ML-HSE06 + spin-orbit coupling gives the InAlAs (18.75% In)/Hg₀.₁₈₇₅Cd₀.₁₂₅Mg₀.₆₈₇₅Se interface on a (001) GaAs substrate (remark: this method failed a lab check) an electron barrier from the first layer into the second of -0.55 eV.
ML-HSE06 + spin-orbit coupling predicts that the GaAsP (31.25% P)/GaAsP (75% P) interface on a (110) Ge substrate (remark: this method failed a lab check) has an electron barrier from the first layer into the second of 0.07 eV.
ML-HSE06 + spin-orbit coupling gives the SiGe (53.125% Ge)/SiGe (68.75% Ge) interface on a (001) Si substrate (remark: this method failed a lab check) an electron barrier from the first layer into the second of 0.06 eV.
ML-HSE06 + spin-orbit coupling gives the AlGaP (37.5% Al)/AlAsSb (25% Sb) interface on a (001) GaAs substrate (remark: this method failed a lab check) an electron barrier from the first layer into the second of 0.10 eV.
ML-HSE06 + spin-orbit coupling gives the GaAsSb (37.5% Sb)/CdSe interface on a (001) Zn₀.₈₇₅Cd₀.₁₂₅Se substrate (remark: this method failed a lab check) an electron barrier from the first layer into the second of -0.61 eV.
ML-HSE06 + spin-orbit coupling predicts that the In₀.₁₈₇₅Al₀.₅₆₂₅Ga₀.₂₅As/AlAsSb (12.5% Sb) interface on a (001) InP substrate (remark: this method failed a lab check) has an electron barrier from the first layer into the second of -0.02 eV.
ML-HSE06 + spin-orbit coupling gives the SiGe (78.125% Ge)/SiGe (68.75% Ge) interface on a (001) Si₀.₇₅Ge₀.₂₅ substrate (remark: this method failed a lab check) an electron barrier from the first layer into the second of -0.04 eV.
ML-HSE06 + spin-orbit coupling predicts that the HgZnS (37.5% Hg)/MgS interface on a (110) InP substrate (remark: this method failed a lab check) has an electron barrier from the first layer into the second of 1.52 eV.
ML-HSE06 + spin-orbit coupling predicts that Si0.3125Ge0.6875/Si0.9375Ge0.0625 on Ge(110) (remark: this method failed a lab check) has an electron barrier from the first layer into the second of -0.39 eV.
ML-HSE06 + spin-orbit coupling predicts that the InAlSb (6.25% In)/InAs interface on a (001) AlAs substrate (remark: this method failed a lab check) has an electron barrier from the first layer into the second of -0.59 eV.
ML-HSE06 + spin-orbit coupling gives the Ge/In₀.₁₂₅Al₀.₁₂₅Ga₀.₇₅P interface on a (001) GaAs substrate (remark: this method failed a lab check) an electron barrier from the first layer into the second of 0.08 eV.
ML-HSE06 + spin-orbit coupling gives the In₀.₃₁₂₅Al₀.₄₃₇₅Ga₀.₂₅P/GaAs interface on a (001) In₀.₃₁₂₅Ga₀.₆₈₇₅P substrate (remark: this method failed a lab check) an electron barrier from the first layer into the second of -0.03 eV.
ML-HSE06 + spin-orbit coupling predicts that the SiGe (78.125% Ge)/Si interface on a (001) In₀.₃₇₅Al₀.₆₂₅As substrate (remark: this method failed a lab check) has an electron barrier from the first layer into the second of -0.54 eV.
ML-HSE06 + spin-orbit coupling gives In0.0625Ga0.9375As/In0.125Al0.5625Ga0.3125P on GaAs(001) (remark: this method failed a lab check) an electron barrier from the first layer into the second of 0.03 eV.
ML-HSE06 + spin-orbit coupling predicts that In0.8125Ga0.1875As/In0.625Al0.3125Ga0.0625As on AlAs0.875Sb0.125(110) (remark: this method failed a lab check) has an electron barrier from the first layer into the second of 0.39 eV.
ML-HSE06 + spin-orbit coupling gives InAs0.75Sb0.25/In0.9375Al0.0625As0.5P0.5 on In0.125Al0.875Sb(001) (remark: this method failed a lab check) an electron barrier from the first layer into the second of 0.24 eV.